Calculated results with some random noise added

compound	space group	system	functional	remark	result
diamond	-	complex of a nitrogen atom occupying a carbon site and silicon in place of one carbon atom	approximate HSE06	-	pair binding energy for a Fermi level at mid-gap 1.17 eV
InGaZnO4	P2/m	nearest-neighbour configuration of the F-on-O substitution and Mg at a site normally held by Zn, an ordered alloy	approximate HSE06	-	binding energy of the neutral pair 0.27 eV
diamond cubic Si	-	one Bi atom in place of a host Si atom immediately neighbouring one Zn atom in place of a host Si atom	approximate HSE06	-	binding energy with pair and constituents neutral 1.92 eV
monoclinic ZrO2	-	Hf_Zr substitutional defect in the first coordination shell of the C-on-O substitution	approximate HSE06	C_O–Hf_Zr(+6) may not be converged; C_O(+6) may not be converged	fixed-charge binding energy for C_O(+6) + Hf_Zr(0) → C_O–Hf_Zr(+6) 0.1 eV
cubic InP	F-43m	P_In-Se_P complex	approximate HSE06	-	complex binding energy for total charge +1 1.09 eV
Hf0.5Zr0.5O2 in hafnia's polar orthorhombic form, with Hf and Zr in alternate (001) planes	-	Mg on the Hf site paired with a Sr_Hf substitution	approximate HSE06	the host may rearrange around Mg_Hf(0)	binding energy in the neutral charge state 1.16 eV
cubic BN	-	C on B's site next to Mg on B's site	approximate HSE06	-	binding energy (positive if they attract) (Fermi level at the conduction band's bottom) -0.2 eV
bixbyite Y2O3	-	Al_Y-F_O complex	approximate HSE06	-	binding energy (Fermi level at mid-gap) 0.47 eV
diamond-cubic Ge	Fd-3m	Sb on Ge's site next to Sn on Ge's site	approximate HSE06	-	binding energy with the Fermi level at the conduction band's bottom 0.3 eV
beta-Si3N4	-	one Ti atom in place of a host Si atom as a nearest neighbour of the P_Si substitutional defect	approximate HSE06	some electrons of P_Si–Ti_Si(-5) may be the host's own; P_Si–Ti_Si(-5) may not be converged; some electrons of P_Si(-3) may be the host's own	stabilization energy of the pair in P_Si(-3) + Ti_Si(-2) → P_Si–Ti_Si(-5) -0.93 eV
monoclinic HfO2	-	Zr_Hf-V_Hf pair	approximate HSE06	the host may rearrange around Zr_Hf–v_Hf(+1); a lower state of Zr_Hf–v_Hf(+1) may be missing; v_Hf(+1) can rearrange into a lower defect; the host may rearrange around v_Hf(+1); a lower state of v_Hf(+1) may be missing	binding energy (positive if they attract) (Fermi level at the host's own trapped hole's level) -0.02 eV
3C-SiC	-	complex of substitutional O on the C site and interstitial H at nearest-neighbour separation	approximate HSE06	-	binding energy (Fermi level at the valence band's top) -0.85 eV
wurtzite GaN	-	As_N-Cd_Ga pair	approximate HSE06	As_N–Cd_Ga(+3) can rearrange into a lower defect; As_N–Cd_Ga can rearrange into a lower defect	binding energy (positive if they attract) (As_N(+1) + Cd_Ga(+1) + h⁺ → As_N–Cd_Ga(+3)) 1.86 eV
bulk 2H-WSe2	-	Mo at a W site next to the W vacancy	approximate HSE06	-	defect-pair binding energy for Mo_W(0) + v_W(0) → Mo_W–v_W(0) -0.21 eV
β-Ga2O3	C2/m	Zr-on-Ga substitution paired with an empty O lattice site at nearest-neighbour distance	approximate HSE06	-	binding energy of the neutral pair -0.86 eV
α-Al2O3	R-3c	single Y atom replacing Al adjacent to a single O interstitial	approximate HSE06	-	neutral-state association energy 0.58 eV
hexagonal La2O3	P-3m1	Si_La substitution beside a Si_La substitution	approximate HSE06	the host may rearrange around Si_La–Si_La(-2)	pair binding energy (Si_La(-1) + Si_La(-1) → Si_La–Si_La(-2)) 0.97 eV
2H-AlN	-	first-neighbour pair formed by the Zn-on-Al substitution and a single Zr atom replacing Al	approximate HSE06	-	defect-pair binding energy for Zn_Al(0) + Zr_Al(+1) → Zn_Al–Zr_Al(+1) 0 eV
zinc-blende GaAs	F-43m	hydrogen atom at an interstitial site beside an As_Ga substitution	approximate HSE06	-	charge-neutral pair binding energy 1.64 eV
rutile GeO2	P42/mnm	one F atom in place of a host O atom paired with N substituting for O at nearest-neighbour distance	approximate HSE06	F_O–N_O(+4) may not be converged	association energy for F_O(+1) + N_O(+3) → F_O–N_O(+4) -0.44 eV
zinc-blende GaP	-	Cd_Ga-V_P complex	approximate HSE06	v_P can rearrange into a lower defect	energy released by the reaction Cd_Ga(-1) + v_P(-1) → Cd_Ga–v_P(-2) 0.45 eV
rutile SnO2	P42/mnm	Ga atom occupying a Sn site next to a Zn atom occupying a Sn site	approximate HSE06	the host may rearrange around Ga_Sn–Zn_Sn(-1)	pair binding energy at total charge -1 0.74 eV
bixbyite In2O3	-	Hf on In's site next to Mg on In's site	approximate HSE06	-	neutral-state association energy 2.4 eV
molybdenite (MoS2)	P63/mmc	F_S-Ta_Mo complex	approximate HSE06	-	binding energy, neutral complex from neutral partners 1.84 eV